Approximate values from a learned model for known or invented materials (not calculations).

formula, symmetry, method, interband ε2 (2 eV)
AlCoPd2Zr, No. 119, ML-r2SCAN, 21